Compound & Symmetry & System & Theory & Remark & Result \\
\hline
Pmmn Cu3Ge(100) on Fm-3m CaF2(110) & - & - & ML-r2SCAN+rVV10 & this method failed a lab check & work of interfacial separation 0.5 J/m^2 \\
orthorhombic RaLaCuS3 & No. 63 & - & ML-r2SCAN+rVV10 & - & formation enthalpy -2.0 eV/atom \\
Hf4AlC2 & P63/mmc & Al migration by the interstitial mechanism, path: the easiest & ML-r2SCAN on a learned potential's paths & - & activation barrier for hopping 0.5 eV \\
GaN covered by a-Al0.7Be0.3O1.7 & - & - & ML-r2SCAN with hybrid band edges & a learned potential made the glass; this method failed a lab check & ΔEc (insulator relative to the semiconductor) 2.9 eV \\
TiSb2/GaN (000-1) Schottky contact & - & - & ML-r2SCAN & - & interfacial energy 0.7 J/m^2 \\
tetragonal SrAgSn9Ge & No. 119 & - & ML-r2SCAN & - & resistivity ρ at 300 K 78 micro-ohm cm \\
I4/mcm Ta2B(001) on P213 FeSi(110) & - & - & ML-r2SCAN+rVV10 with HSE06 band edges & this method failed a lab check & n-type Schottky barrier height 0.8 eV \\
interface between Au3Ba and a-Al2O3 & - & - & ML-r2SCAN & a learned potential made the glass; this method failed a lab check & gate electrode EWF 3.5 eV \\